Learned estimates of DFT results for known or invented materials

ML-r²SCAN+rVV10 with HSE06 band edges run on InSe (space group R3m), Sb on Se's site (remark: further charges may be stable) finished: transition level above valence band (0/-1) = 0.1 eV
ML-HSE06 run on As3Li3Mg2Zn (space group I-4m2, #119), Fe(As) (remark: further charges may be stable) finished: transition level above valence band (0/-1) = 0.9 eV
ML-HSE06 run on Dy2O3 (space group P-3m1, #164), Zn(Dy) (remark: further charges may be stable; 4f levels left out) finished: transition level above valence band (0/-1) = 0.7 eV
ML-HSE06 run on Al8C7S (space group P2_1/c, #14), V(C) (remark: further charges may be stable) finished: transition level above valence band (0/-1) = 1.4 eV
ML-HSE06 run on RbGa3As2Se2 (space group P-4m2), C on As's site (remark: further charges may be stable) finished: transition level above valence band (0/-1) = 0.1 eV
ML-r²SCAN with HSE06 band edges run on Tb6BeI12 (space group R-3), Tb on I's site (remark: further charges may be stable; 4f levels left out) finished: transition level above valence band (0/-1) = 0.9 eV
ML-DD-RSH-CAM run on Ag2Al2TeSe3 (space group C2), Te vacancy (remark: further charges may be stable) finished: transition level above valence band (0/-1) = 1.9 eV
ML-HSE06 run on Ag2GeHgS2Se2 (space group C2, #5), V(Ag) (remark: further charges may be stable) finished: transition level above valence band (0/-1) = 0.1 eV
ML-HSE06 run on Ag2HgS4Si (space group Pmn2_1, #31), B(Si) (remark: further charges may be stable) finished: transition level above valence band (0/-1) = 0.2 eV
ML-DD-RSH-CAM run on CrNaO2 (space group R-3m, #166), Ce(Na) (remark: further charges may be stable) finished: transition level above valence band (0/-1) = 5.6 eV
ML-HSE06 run on AsNNp2O (space group P3m1, #156), V(N) (remark: further charges may be stable) finished: transition level above valence band (0/-1) = 0.9 eV
ML-HSE06 run on CsK2Na3Li3P21 (space group P212121), K vacancy (remark: further charges may be stable) finished: transition level above valence band (0/-1) = 0.3 eV
ML-HSE06 run on Ba3Tm2O6 (space group I4/mmm), Cl on O's site (remark: further charges may be stable; 4f levels left out) finished: transition level above valence band (0/-1) = 4.0 eV
ML-r²SCAN with HSE06 band edges run on CdGa4P4S (space group R3m, #160), C(P) (remark: further charges may be stable) finished: transition level above valence band (0/-1) = 0.1 eV
ML-HSE06 run on HoNbO4 (space group I4_1/amd, #141), O(i) (remark: further charges may be stable; 4f levels left out) finished: transition level above valence band (0/-1) = 2.8 eV
ML-r²SCAN with HSE06 band edges run on F6GaPt (space group P-1, #2), V(F) (remark: further charges may be stable) finished: transition level above valence band (0/-1) = 2.7 eV
ML-HSE06 run on B2Ba2CaO6 (space group C2/m, #12), N(O) (remark: further charges may be stable) finished: transition level above valence band (0/-1) = 2.8 eV
ML-HSE06 run on ordered Mg0.5Cd0.5GeAs2 (space group I-4, #82), Al(Ge) (remark: further charges may be stable) finished: transition level above valence band (0/-1) = 0.0 eV
ML-r²SCAN with HSE06 band edges run on Mg2O7P2 (space group C2/m, #12), Li(Mg) (remark: further charges may be stable) finished: transition level above valence band (0/-1) = 1.8 eV
ML-r²SCAN with HSE06 band edges run on BO3Sc (space group R-3c, #167), Mg(Sc) (remark: further charges may be stable) finished: transition level above valence band (0/-1) = 1.3 eV
ML-DD-RSH-CAM run on Ca4HInS6 (space group P1, #1), V(In) (remark: further charges may be stable) finished: transition level above valence band (0/-1) = 1.7 eV
ML-HSE06 run on CaNi3Se4 (space group P2/m, #10), V(Se) (remark: further charges may be stable) finished: transition level above valence band (0/-1) = 0.8 eV
ML-r²SCAN with HSE06 band edges run on SZn (space group R3m, #160), Li(Zn) (remark: further charges may be stable) finished: transition level above valence band (0/-1) = 0.3 eV
ML-HSE06 run on Ge7Si25 (space group P1), B on Ge's site (remark: further charges may be stable) finished: transition level above valence band (0/-1) = 0.0 eV
ML-r²SCAN with HSE06 band edges run on BaLi4P2 (space group R-3m, #166), P(i) (remark: further charges may be stable) finished: transition level above valence band (0/-1) = 0.8 eV
ML-HSE06 run on AgO3Sb (space group F-43m, #216), Sr(Ag) (remark: further charges may be stable) finished: transition level above valence band (0/-1) = 2.1 eV
ML-HSE06 run on Ag2CdS3SeSn (space group Cm, #8), Al(Sn) (remark: further charges may be stable) finished: transition level above valence band (0/-1) = 0.1 eV
ML-r²SCAN with HSE06 band edges run on Mg5ZnO6 (space group C2/m), Ga on Mg's site (remark: further charges may be stable) finished: transition level above valence band (0/-1) = 5.2 eV
ML-HSE06 run on CuZnAlSe3 (space group Cm), Li on Zn's site (remark: further charges may be stable) finished: transition level above valence band (0/-1) = 0.1 eV
ML-r²SCAN with HSE06 band edges run on FLaO (space group R-3m, #166), Mg(La) (remark: further charges may be stable) finished: transition level above valence band (0/-1) = 1.3 eV
ML-HSE06 run on InP (space group P6_3mc, #186), B(P) (remark: further charges may be stable) finished: transition level above valence band (0/-1) = 0.3 eV
ML-HSE06 run on ordered GaSe0.5S2.5 (space group P1, #1), Mg(Ga) (remark: further charges may be stable) finished: transition level above valence band (0/-1) = 0.6 eV